Calculated results with some random noise added

Compound	Space group	Case	Method	Remark	Result
wurtzite aluminum nitride	-	S-Zr pair (S(N)–Zr(Al))	approximate HSE06	-	Eb (n-type limit, EF = Ec, energy released on pairing) 0.69 eV
m-hafnium oxide	-	W-vacancy pair (W(Hf)–V(Hf))	approximate HSE06	W_Hf–v_Hf(-4) may not be converged; W_Hf–v_Hf can rearrange into a lower defect	(3-/4-) CTL below the CBM 0.45 eV
4H-silicon carbide	P6₃mc, #186	As-Sc pair (As(Si)–Sc(Si))	approximate HSE06	-	Eb (As(Si) (q = +1) + Sc(Si) (q = -1) -> (As(Si)-Sc(Si)) (q = 0), energy released on pairing) 0.55 eV
monoclinic ZrO2	P21/c	F on O's site next to Sr on Zr's site	approximate HSE06	the host may rearrange around F_O–Sr_Zr(+1)	(+/-) CTL above the VBM 1.29 eV
wurtzite GaN	P63mc	As on N's site next to Li on Ga's site	approximate HSE06	As_N–Li_Ga(+4) can rearrange into a lower defect; As_N–Li_Ga(+4) may not be converged; As_N–Li_Ga(+2) can rearrange into a lower defect; As_N–Li_Ga(+2) has rearranged away from the named sites; As_N–Li_Ga can rearrange into a lower defect; a lower state of As_N–Li_Ga(+4) may be missing	(4+/2+) CTL above the VBM 0.7 eV
ordered Hf₀.₅Zr₀.₅O₂	Pc, #7	Si-vacancy pair (Si(Hf)–V(O)), modeled as an ordered alloy	approximate HSE06	-	Eb (Si(Hf) (q = -1) + V(O) (q = 0) -> (Si(Hf)-V(O)) (q = -1), energy released on pairing) 0.45 eV
IGZO	P2/m, #10	N-vacancy pair (N(O)–V(In)), modeled as an ordered alloy	approximate HSE06	-	Eb (N(O) (q = 0) + V(In) (q = -3) -> (N(O)-V(In)) (q = -3), energy released on pairing) -0.07 eV
θ-alumina	-	Mg-Si pair (Mg(Al)–Si(Al))	approximate HSE06	-	Eb (neutral pair from neutral constituents, energy released on pairing) 5.85 eV